Machine-learning estimates, not calculations

Crystal  Theory  Remark  Work of separation [J m-2]
R-3m SrZrN2(10-14) on R-3m RbTmS2(10-14)  ML-r2SCAN+rVV10  -  0.88
body-centered tetragonal In(110)/hexagonal Ho(10-11) interface  ML-r2SCAN+rVV10  -  2.33
cubic Ti₂C(111)/rhombohedral ScCl₃(0001) interface  ML-r2SCAN+rVV10  this method failed a lab check: work of separation  1.46
orthorhombic ScGe(111)/tetragonal Bi₂O₂Se(112) interface  ML-r2SCAN+rVV10  this method failed a lab check: work of separation  1.2
α-Al(100)/anti-Ruddlesden–Popper Ca₄Bi₂O(001) interface  ML-r2SCAN+rVV10  this method failed a lab check: work of separation  0.79
orthorhombic In₄Se₃(010)/cubic TiPtGe(100) interface  ML-r2SCAN+rVV10  -  1
trigonal CaMg₂N₂(0001)/hexagonal LaSeF(0001) interface  ML-r2SCAN+rVV10  -  0.58
bcc Mo(110)/cubic ScAuSn(110) interface  ML-r2SCAN+rVV10  this method failed a lab check: work of separation  3.76
Fm-3m NbN(100) on I4/mmm SrGa4(112)  ML-r2SCAN+rVV10  -  1.44
Nb(110) on MgO(110) (rock salt structure)  ML-r2SCAN+rVV10  this method failed a lab check: a work of adhesion's change between two substrates  2.1
orthorhombic Ir₂Si(001)/rhombohedral Ba₂NF(10-14) interface  ML-r2SCAN+rVV10  this method failed a lab check: work of separation  2.19
P6/mmm SrAg5(10-10) on I41/amd Sn(110)  ML-r2SCAN+rVV10  -  1.64